Estimates, from a fitted model

Columns: ML-estimated E_g [electron volts]; ML-estimated linear thermal expansivity [10⁻⁶/K]
Li2InGaO4 4.39 12.3
K2Cr3CuSe6 0.92 15.8
Ca2CdSeO6 3.90 11.9
Na16Nb2N8O 2.12 25.2
Ba4InAgSe5.3S0.7 2.30 14.7
Sr2.63La0.37Ge1.14B1.86Se8 (Pnma) 2.21 14.5
Cs2AgBiBr4.04I1.96 (Fm-3m) 2.16 25.7
KNd(CS3)2 2.99 22.7
KNi4(LaO3)3 2.36 13.4
Li2Mn3BeO8 1.59 12.1
Ba2MnAg1.86S1.6Se0.4O2 1.42 15.3
K3As4AuI2O18 2.74 23.2
Nb0.85Ru0.15NO0.89 1.24 5.4
RbCl0.25Br0.75 7.15 38.6
Sn2Sb2Te5 0.45 18.8
LiCeIn6S11 1.71 12.4